Approximate values: calculated results with some random noise added.

For the tin dopant replacing silicon at site 1 of atomic plane 4 (coordinated by 4 Si) at the interface between silicon and amorphous Zr<sub>0.50</sub>Si<sub>0.50</sub>, sample 2, the approximate r2SCAN (Ansatz, on VASP's structure, spin orbit: False) segregation energy from the bulk is 0.39 eV.
The approximate HSE06 with spin–orbit coupling prediction for the electron barrier from the first layer into the second of Al<sub>0.8125</sub>In<sub>0.1875</sub>As/In<sub>0.5</sub>Ga<sub>0.5</sub>As<sub>0.5625</sub>P<sub>0.4375</sub> grown on InP(001) is -0.6 eV.
The electron barrier from the first layer into the second obtained with approximate HSE06 with spin–orbit coupling for Al0.375Ga0.625Sb/MgS0.1875Se0.3125Te0.5 on Al0.375Ga0.625Sb(110) (remark: this method failed a lab check: barrier for electrons) is 0.29 eV.
The predicted migration barrier (in all three dimensions) for diffusion of F-site O via F vacancies in orthorhombic yttrium fluoride (neutral), using approximate HSE06, is about 0.02 eV.
Based on approximate HSE06, the binding energy (positive if they attract) (between neutral defects) for a pair made of a Be substitutional on Ga and a Si substitutional on Ga in CuAu-I ordered InGaAs<sub>2</sub> (P-4m2, ordered alloy) (remark: Be_Ga–Si_Ga(0) can rearrange into a lower defect) is estimated at 0.60 eV.
This section concerns diffusion of Al-site Ga via Al vacancies in corundum alumina (-3 charge state), whose migration barrier (in all three dimensions) in approximate r²SCAN is about 2.65 eV.
At the approximate r²SCAN level, the energy relative to the main interface site (in place of As, in the first atomic layer of In0.5Ga0.5As) for substitutional Sb on the As site at the In<sub>0.5</sub>Al<sub>0.5</sub>As/In<sub>0.5</sub>Ga<sub>0.5</sub>As(001) interface (at a coverage of 1.44 × 10¹⁴ atoms cm⁻²) is about 0.1 eV.
Property: segregation energy (from the interior of Si); system: Te replacing Ge or Si at the interface between Ge and the Si(001) substrate (at a coverage of 1.69 × 10¹⁴ atoms cm⁻²); approximate r²SCAN value: about 0.0 eV.
The approximate r²SCAN value of the solute-vacancy binding energy (positive if they attract) for diffusion of Au-site Sn via Au vacancies in fcc gold is 0.22 eV.
The predicted unrelaxed work of separation for monolayer SnS on a Ta<sub>2</sub>Se electrode, using approximate r2SCAN+rVV10, is about 0.70 J/m².
Approximate r2SCAN+rVV10 with HSE06 band edges predicts the electron barrier from the lower sheet into the upper for the 2D heterostructure LaOI/YOI to be about 0.26 eV.
The approximate r2SCAN+rVV10 with HSE06 band edges value of the valence offset (film less substrate) for tetragonal ScVO<sub>4</sub> (110) deposited on orthorhombic Cu<sub>3</sub>AsS<sub>4</sub> (110) is -2.98 eV.
Using approximate HSE06, we find that the migration barrier (within the (0 0 1) plane) for Ar interstitial migration in wurtzite aluminum nitride (neutral) (remark: r2SCAN's barrier changed by +0.46 eV from the smaller supercell to the larger, so it may not be converged in the cell's size) is about 1.95 eV.
The predicted electron barrier for WB2 on Ge(001) (remark: this method failed its lab check), using approximate r2SCAN with HSE06 band edges, is about 0.24 eV.
With the approximate r²SCAN functional, the migration barrier (in all three dimensions) for diffusion of Ge-site B via Ge vacancies in diamond-cubic germanium (-1 charge state) (remark: At the lowest form or the saddle a carrier is only weakly bound, and spreads over much of the supercell) works out to 2.20 eV.
Using approximate HSE06, we find that the transition level above valence band (0/-1) for a pair made of a Se substitutional on S and a S-site vacancy in 2H-molybdenum disulfide (P6<sub>3</sub>/mmc) (remark: Se_S–v_S(-1) has its parts in two layers) is about 1.1 eV.
The table lists the approximate HSE06 binding energy (positive if they attract) (Fermi level at the conduction band's bottom) for a pair made of a N substitutional on S and a Re substitutional on W in 2H-tungsten disulfide (P6<sub>3</sub>/mmc) (remark: the donor level of Re_W is probably too deep) as about -0.04 eV.
We consider ZnSe<sub>0.75</sub>S<sub>0.25</sub>/Ge grown on Ge(110) (remark: this method failed a lab check: barrier for electrons), for which the approximate HSE06 with spin–orbit coupling electron barrier from the first layer into the second is about 0.38 eV.
